Compound, Theory, Interfacial energy [J m⁻²]
ScAl₃/In₂AsP(110), ML-r2SCAN meta-GGA, 0.44
Zr2Rh on c-BN(110), ML-r2SCAN meta-GGA, 2.42
TiCr2 on GaSb(001), ML-r2SCAN meta-GGA, 0.57
ScAs/β-Ga₂O₃(-201), ML-r2SCAN meta-GGA, -2.32
V₂C/CdS(0001), ML-r2SCAN meta-GGA, 0.54
ScPd₃/β-Ga₂O₃(100), ML-r2SCAN meta-GGA, -1.07
ScNi₂Ga/InP(110), ML-r2SCAN meta-GGA, -0.21
Ni₅Ga₃/Ga₂AsP(110), ML-r2SCAN meta-GGA, 0.99
Pd₃B/Ge(110), ML-r2SCAN meta-GGA, -0.01
α-FeSi2 on InGaP2(110), ML-r2SCAN meta-GGA, 1.69
V₃B₂/Ga₂AsSb(001), ML-r2SCAN meta-GGA, 1.50
Ta on AlGaN2(0001), ML-r2SCAN meta-GGA, -0.40
"TiN/Si(001), with Ga segregated at the interface", ML-r2SCAN meta-GGA, 1.83
EuSi₂/H-terminated diamond(001), ML-r2SCAN meta-GGA, 1.18
NiSi2 on 6H-SiC(0001), ML-r2SCAN meta-GGA, 1.57
Ta₂Si/Ga₂AsP(110), ML-r2SCAN meta-GGA, 1.34
NiSb₂/CdTe(001), ML-r2SCAN meta-GGA, 0.76
MgIn/InGaAs₂(110), ML-r2SCAN meta-GGA, 0.23
TiRe on β-Ga2O3(001), ML-r2SCAN meta-GGA, -0.92
SrVO₃/Ga₂AsP(110), ML-r2SCAN meta-GGA, -0.18
ZrB₂/InP(110), ML-r2SCAN meta-GGA, 1.48
PtGa2 on ZnTe(001), ML-r2SCAN meta-GGA, 0.81
Pd on GaP(110), ML-r2SCAN meta-GGA, -1.73
YTe/c-BN(110), ML-r2SCAN meta-GGA, 2.76